Learned estimates of DFT results for possibly hypothetical materials (not simulated directly):

Calculations on the (100) surface of Sr2Mn2TiO8 (C2/m) (from the bulk band edges) with ML-r2SCAN+U yield an IP of 2.63 eV.
With ML-r2SCAN, we obtain for Ga3Sr10GeN11 (#4) (at 300 K) a phonon thermal conductivity of the isotopically pure crystal of 1.65 W m⁻¹ K⁻¹.